Neural-network predictions (not calculations).

formula	space group	system	method	remark	result
2L-MoSiS	-	-	ML-r²SCAN+rVV10	this method failed a lab check	work of separation 0.388 J/m²
HfGeO₄(001) covered by Sn(100)	-	-	ML-r²SCAN+rVV10 with HSE06 band edges	-	electron barrier 1.59 eV
amorphous La53Mo47 oxide	-	-	ML-r2SCAN	a learned potential made the glass	static dielectric constant 17.8
non-crystalline BPN (atomic ratio B:P:N = 17:19:64)	-	-	ML-r2SCAN	a learned potential made the glass	density 2.86 g/cm³
amorphous SiO₂/HfO₂ stack with an oxide layer whose cations are 75% thorium and 25% vanadium	-	-	ML-r2SCAN	a learned potential made the glass; this method failed a lab check; the HfO2 is largely crystalline	threshold shift -0.324 V
junction between In₀.₁₈₇₅Al₀.₁₂₅Ga₀.₆₈₇₅As₀.₈₇₅Sb₀.₁₂₅ and Si₀.₅Ge₀.₅, coherently strained to (001)-oriented GaAs	-	-	ML-HSE06 + spin-orbit coupling	this method failed a lab check	electron barrier from the first layer into the second -0.13 eV
Cu₂S₃Te	Cc	-	ML-r2SCAN	-	mean electron mass 0.71 m_e
O₁₂Se₄SrTl₂	P2/m	-	ML-r2SCAN	without LO-TO splitting	top optical phonon 849 cm-1
BaZr2O5	C2/m	Ba migration by the vacancy mechanism, charge: 2, path: the easiest	ML-r²SCAN on a learned potential's paths	-	migration barrier 2.22 eV
BaTi6O13	C2/m	(111) surface	ML-r2SCAN	-	ionization energy 7.04 eV
MgZn3S4	R-3	S and Zn on each other's sites, charge: 0	ML-r²SCAN+rVV10	-	energy to exchange two nearby atoms 5.64 eV
O₁₄Ti₃Y₄Zr (10-17) surface	R-3m	-	ML-r2SCAN	-	surface energy 1.19 J/m2
Y2HgO4	C2/m	O vacancy	ML-r²SCAN+rVV10 with HSE06 band edges	further charges may be stable	transition level above valence band (+1/0) 2.17 eV
monolayer PtSe2 on Au(100)	-	-	ML-r²SCAN+rVV10 with HSE06 band edges	this method failed a lab check	electron barrier 0.86 eV
bilayer CsRe2Te4F7	-	-	ML-r²SCAN+rVV10	this method failed a lab check	work of separation 0.280 J/m²
As₄Ca₃Sc₂	Pnnm	-	ML-r²SCAN and r²SCAN+rVV10	-	electronic permittivity 9.3